Surrogate-model predictions for possibly hypothetical materials

[ML-r2SCAN with spin–orbit coupling] C11H10Ga2O4 [P-1]: linear spin-splitting coefficient of the conduction band = 0.0000 eV Å
[ML-r2SCAN with spin–orbit coupling] K2NaAlSb2 [Ibam]: linear spin-splitting coefficient of the conduction band = 0.0000 eV Å
[ML-r2SCAN with spin–orbit coupling] Cd3SiSe2F6 [C2/m]: linear spin-splitting coefficient of the conduction band = 0.0000 eV Å
[ML-r2SCAN with spin–orbit coupling] N26H26Se2 [P-1]: linear spin-splitting coefficient of the conduction band = 0.0000 eV Å
[ML-r2SCAN with spin–orbit coupling] Hf4H10N10O8P2K3 [C2/c]: linear spin-splitting coefficient of the conduction band = 0.0000 eV Å
[ML-r2SCAN with spin–orbit coupling] RbLu(SeO4)2 [P-3]: linear spin-splitting coefficient of the conduction band = 0.0000 eV Å
[ML-r2SCAN with spin–orbit coupling] N8H24Ge2GaP [P-1]: linear spin-splitting coefficient of the conduction band = 0.0000 eV Å
[ML-r2SCAN with spin–orbit coupling] C17H21NO [P-1]: linear spin-splitting coefficient of the conduction band = 0.0000 eV Å
[ML-r2SCAN with spin–orbit coupling] Ga9Al7O24 [P1]: linear spin-splitting coefficient of the conduction band = 0.0350 eV Å
[ML-r2SCAN with spin–orbit coupling] KLa(SH2)4 [C2/c]: linear spin-splitting coefficient of the conduction band = 0.0000 eV Å
[ML-r2SCAN with spin–orbit coupling] LuCuSeS [P3m1]: linear spin-splitting coefficient of the conduction band = 0.0898 eV Å
[ML-r2SCAN with spin–orbit coupling] C4H12MgO10 [P-1]: linear spin-splitting coefficient of the conduction band = 0.0000 eV Å
[ML-r2SCAN with spin–orbit coupling] CaCu2TeS [Pnma]: linear spin-splitting coefficient of the conduction band = 0.0000 eV Å
[ML-r2SCAN with spin–orbit coupling] Tl2CaPuS4 [P2/m]: linear spin-splitting coefficient of the conduction band = 0.0000 eV Å
[ML-r2SCAN with spin–orbit coupling] CaPb5S6 [C2/m]: linear spin-splitting coefficient of the conduction band = 0.0000 eV Å
[ML-r2SCAN with spin–orbit coupling] C24H16Lu3N4O9 [C2]: linear spin-splitting coefficient of the conduction band = 0.0692 eV Å
[ML-r2SCAN with spin–orbit coupling] calcium tin oxide [P6_3/mmc]: linear spin-splitting coefficient of the conduction band = 0.0000 eV Å
[ML-r2SCAN with spin–orbit coupling] AgPSeO5 [I2_13]: linear spin-splitting coefficient of the conduction band = 0.0886 eV Å
[ML-r2SCAN with spin–orbit coupling] SrCuScTeS2 [P1]: linear spin-splitting coefficient of the conduction band = 0.1214 eV Å
[ML-r2SCAN with spin–orbit coupling] K2Ba2Sn4Te9O2 [Pmc2_1]: linear spin-splitting coefficient of the conduction band = 0.2533 eV Å
[ML-r2SCAN with spin–orbit coupling] SiO(SeO3) [Pnma]: linear spin-splitting coefficient of the conduction band = 0.0000 eV Å
[ML-r2SCAN with spin–orbit coupling] C14H17BrN2 [P21]: linear spin-splitting coefficient of the conduction band = 0.0701 eV Å
[ML-r2SCAN with spin–orbit coupling] Li4Cu10N10O8P2Mg3 [C2/c]: linear spin-splitting coefficient of the conduction band = 0.0000 eV Å
[ML-r2SCAN with spin–orbit coupling] K2ZrI2F4 [C2/m]: linear spin-splitting coefficient of the conduction band = 0.0000 eV Å